Surrogate-model predictions

surrogate r²SCAN+rVV10 run on Mg(0001) deposited on polar orthorhombic hafnia-type HfO₂(100) (remark: this method failed a lab check: a work of adhesion's change between two substrates) finished: work of interfacial separation per unit area = 0.95 J m⁻²
surrogate r²SCAN+rVV10 run on Fm-3m Cu(100) on C2/c Nb2O5(001) (remark: this method failed a lab check: work of separation) finished: interface separation energy = 0.93 J m⁻²
surrogate r²SCAN+rVV10 run on Fm-3m Au(110) on Fm-3m Cs2TeCl6(110) (remark: this method failed a lab check: work of separation) finished: interface separation energy = 0.39 J m⁻²
surrogate r²SCAN+rVV10 run on Pt(001) deposited on Si-terminated Mo₅Si₃(110) (remark: this method has passed no lab check, and failed one on pairs that react) finished: work of interfacial separation per unit area = 4.42 J m⁻²
surrogate r²SCAN+rVV10 run on I41/a SrZnF4(001) on Pnma CaSnO3(100) finished: interface separation energy = 1.44 J m⁻²
surrogate r²SCAN+rVV10 run on Zr₃AlN(001) (Cmcm)/V₃B₂(201) (P4/mbm) interface finished: interface separation energy = 3.83 J m⁻²
surrogate r²SCAN+rVV10 run on CdF₂(110) (Fm-3m)/Si(100) (Fd-3m) interface finished: interface separation energy = 1.47 J m⁻²
surrogate r²SCAN+rVV10 run on V₃B₄(110) (Immm)/Ag(111) (Fm-3m) interface finished: interface separation energy = 2.43 J m⁻²
surrogate r²SCAN+rVV10 run on YGe₃(010) (Cmcm)/KNdS₂(10-14) (R-3m) interface (remark: this method failed a lab check: work of separation) finished: interface separation energy = 1.01 J m⁻²
surrogate r²SCAN+rVV10 run on Hf(10-11) (P6₃/mmc)/Pd₅B₂(100) (C2/c) interface finished: interface separation energy = 4.12 J m⁻²
surrogate r²SCAN+rVV10 run on IrGe₄(10-11) (P3₁21)/ThN(111) (Fm-3m) interface finished: interface separation energy = 3.18 J m⁻²
surrogate r²SCAN+rVV10 run on Mo₂GaC(0001) (P6₃/mmc)/CoB(001) (Pnma) interface finished: interface separation energy = 6.36 J m⁻²
surrogate r²SCAN+rVV10 run on Ni(111) (Fm-3m)/NbB(001) (Cmcm) interface finished: interface separation energy = 4.3 J m⁻²
surrogate r²SCAN+rVV10 run on TiO₂(112) (I4₁/amd)/Cu₃VS₄(100) (P-43m) interface finished: interface separation energy = 0.55 J m⁻²
surrogate r²SCAN+rVV10 run on ZrGe(001) (Pnma)/Tm(10-11) (P6₃/mmc) interface finished: interface separation energy = 2.67 J m⁻²
surrogate r²SCAN+rVV10 run on IrSi(101) (Pnma)/InOF(101) (Fddd) interface (remark: this method failed a lab check: work of separation) finished: interface separation energy = 1.14 J m⁻²
surrogate r²SCAN+rVV10 run on CrB(111) (Cmcm)/RuO₂(110) (P4₂/mnm) interface finished: interface separation energy = 2.8 J m⁻²
surrogate r²SCAN+rVV10 run on LiZn(111) (Fd-3m)/Cu₂CdGeS₄(010) (Pmn2₁) interface (remark: this method failed a lab check: work of separation) finished: interface separation energy = 0.92 J m⁻²
surrogate r²SCAN+rVV10 run on PtSi(100) (Pnma)/SrSn(001) (Cmcm) interface finished: interface separation energy = 1.96 J m⁻²
surrogate r²SCAN+rVV10 run on NbGe₂(0001) (P6₂22)/AlF₃(10-11) (R-3c) interface (remark: this method failed a lab check: work of separation) finished: interface separation energy = 1.01 J m⁻²
surrogate r²SCAN+rVV10 run on Sb₂S₃(101) (Pnma)/Cu₂SnS₃(010) (Cc) interface finished: interface separation energy = 0.4 J m⁻²
surrogate r²SCAN+rVV10 run on InTe(111) (Fm-3m)/VH₂(110) (Fm-3m) interface finished: interface separation energy = 1.08 J m⁻²
surrogate r²SCAN+rVV10 run on V₂AlC(0001) (P6₃/mmc)/FePt(100) (P4/mmm) interface finished: interface separation energy = 5.22 J m⁻²
surrogate r²SCAN+rVV10 run on YZn(100) (Pm-3m)/Sn₂S₃(001) (Pnma) interface (remark: this method failed a lab check: work of separation) finished: interface separation energy = 3.82 J m⁻²
surrogate r²SCAN+rVV10 run on Pm-3m TbZn(111) on P-3m1 SrMg2Bi2(10-11) (remark: this method failed a lab check: work of separation) finished: interface separation energy = 1.43 J m⁻²
surrogate r²SCAN+rVV10 run on SmRh(110) (Pm-3m)/In₂Ge₂O₇(010) (C2/m) interface (remark: this method failed a lab check: work of separation) finished: interface separation energy = 2.85 J m⁻²
surrogate r²SCAN+rVV10 run on Rb₂TeCl₆(110) (Fm-3m)/SrZrN₂(10-14) (R-3m) interface finished: interface separation energy = 0.76 J m⁻²
surrogate r²SCAN+rVV10 run on RuO₂(100) (P4₂/mnm)/LaCuO₂(01-12) (R-3m) interface (remark: this method failed a lab check: work of separation) finished: interface separation energy = 1.1 J m⁻²
surrogate r²SCAN+rVV10 run on Pt₃Si(11-1) (C2/m)/ZnSnF₆(01-12) (R-3) interface (remark: this method failed a lab check: work of separation) finished: interface separation energy = 0.55 J m⁻²
surrogate r²SCAN+rVV10 run on ZnSnAs₂(100) (I-42d)/Sb₂AsS₂(20-1) (C2/m) interface finished: interface separation energy = 0.56 J m⁻²
surrogate r²SCAN+rVV10 run on V₃Sn(111) (Pm-3n)/4H SiC(10-10) interface (remark: this method failed a lab check: work of separation) finished: interface separation energy = 3.75 J m⁻²
surrogate r²SCAN+rVV10 run on V₃B₄(001) (Immm)/Au(111) (Fm-3m) interface finished: interface separation energy = 3.51 J m⁻²